ML estimates for materials that may not exist

Compound & Theory & Remark & Formation energy per atom [eV/atom] \\
\hline
a-Si22.3Ge11O66.7 & ML-r2SCAN+rVV10 & a learned potential made the glass & -2.6 \\
amorphous Si72Al21B7 oxide & ML-r2SCAN+rVV10 & a learned potential made the glass & -3.0 \\
amorphous germanium-arsenic-antimony-selenium (15 at.% Ge, 11 at.% As, 9 at.% Sb and 65 at.% Se) & ML-r2SCAN+rVV10 & a learned potential made the glass & -0.1 \\
amorphous strontium-nitrogen-oxygen-hydrogen (62 at.% Sr, 24 at.% N, 5 at.% O and 9 at.% H, mass density 2.096 g cm⁻³) & ML-r2SCAN+rVV10 & a learned potential made the glass & -0.8 \\